Properties predicted by machine learning (not calculations).

Li2RuO3 (space group C2/c, #15) / ML-r2SCAN meta-GGA / vib. free energy (1000 K): -181 meV per atom
La3YSn2Se10 (space group P-1, #2) / ML-r2SCAN meta-GGA / vib. free energy (1000 K): -473 meV per atom
In2Te2Se (space group Cc, #9) / ML-r²SCAN+rVV10 / vib. free energy (1000 K): -523 meV per atom
Cr5Al3C4 (space group P4/mbm, #127) / ML-r2SCAN meta-GGA / vib. free energy (1000 K): -171 meV per atom